ML estimates for materials that may not exist.

Formula & Space group & Case & Method & Result \\
\hline
ZnNiH20C16 & P1 & - & ML-r2SCAN meta-GGA & r2SCAN gap without the coupling 2.10 eV \\
Hf6SbTe2 & P-62m & - & ML-r2SCAN meta-GGA & highest plasma frequency 2.79 eV \\
Be3GaN & Cmcm & - & ML-r2SCAN meta-GGA & resistivity times mean free path along worst axis 64 ×10⁻¹⁶ Ω m² \\
C3FO2S4 & P2_1/c & - & ML-r2SCAN+rVV10 & net moment 0.001 μB/atom \\
Au2BaO10Zr3 & P2_1/m & at 300 K & ML-r2SCAN meta-GGA & tunnelling percent of conductivity 10.7 \\
Ge2PtV6 & P-62m & - & ML-r2SCAN meta-GGA & interband ε2 (5 eV) 9.2 \\
Al11Zr5 & P6_3mc & - & ML-r2SCAN meta-GGA & mean interband ε2 from 800 to 2500 nm 45.0 \\
Bi4O3Se3 & Pmc2_1 & - & ML-r2SCAN+rVV10 & mean sound speed 1.73 km/s \\